Surrogate-model predictions

Formula & Method & Remark & Work of separation [J/m²] \\
\hline
thallium(0001) bonded to rock salt-structured vanadium carbide (001) & ML-predicted r²SCAN+rVV10 & this method has passed no lab check, and failed one on pairs that react & 1.04 \\
orthorhombic Ti$_6$Ge$_5$(010)/cubic PdCu$_3$(100) & ML-predicted r²SCAN+rVV10 & - & 3.32 \\